Rough figures, taken from calculations and perturbed at random.

The approximate HSE06 + spin-orbit coupling data give the hole barrier from the first layer into the second for Al0.0625Ga0.9375As0.1875P0.625Sb0.1875/Ge0.875Sn0.125 on GaAs(110) as -0.80 eV.
Within approximate HSE06 + spin-orbit coupling, the hole barrier from the first layer into the second for the Al₀.₁₈₇₅Ga₀.₈₁₂₅N/In₀.₁₂₅Al₀.₆₂₅Ga₀.₂₅N heterojunction, coherently strained to (0001)-oriented GaN (remark: this method failed a lab check: barrier for holes) comes to about 0.0 eV.
Using approximate HSE06 + spin-orbit coupling, we find that the hole barrier from the first layer into the second for the Zn₀.₅Cd₀.₅S/ZnSe heterojunction, coherently strained to (001)-oriented GaAs is about -0.7 eV.
The predicted hole barrier from the first layer into the second for the In₀.₆₈₇₅Ga₀.₃₁₂₅As/MgSe heterojunction, coherently strained to (110)-oriented InP, using approximate HSE06 + spin-orbit coupling, is 1.8 eV.
For the PbZr₀.₂₅Sn₀.₇₅O₃/BaZrO₃ heterojunction, coherently strained to (001)-oriented BaSn₀.₇₅Ti₀.₂₅O₃, the hole barrier from the first layer into the second expected from approximate dielectric-dependent hybrid + spin-orbit coupling is about 0.81 eV.
This section concerns the Al₀.₅₆₂₅Ga₀.₄₃₇₅Sb/In₀.₁₈₇₅Ga₀.₈₁₂₅Sb heterojunction, coherently strained to (001)-oriented GaSb, whose hole barrier from the first layer into the second in approximate HSE06 + spin-orbit coupling is about -0.45 eV.
Question: For the Hg₀.₃₁₂₅Mg₀.₆₈₇₅S/ZnS₀.₅₆₂₅Te₀.₄₃₇₅ heterojunction, coherently strained to (001)-oriented GaAs, what is the hole barrier from the first layer into the second in approximate HSE06 + spin-orbit coupling? Answer: about -1.30 eV.
System: the GaAs/Al₀.₄₃₇₅Ga₀.₅₆₂₅As₀.₃₇₅P₀.₆₂₅ heterojunction, coherently strained to (001)-oriented GaAs; functional: approximate HSE06 + spin-orbit coupling; hole barrier from the first layer into the second: 0.24 eV.
Going by approximate HSE06 + spin-orbit coupling, the hole barrier from the first layer into the second for ZnSe0.3125Te0.6875/In0.75Al0.25As on ZnSe0.3125Te0.6875(110) should be about 0.06 eV.
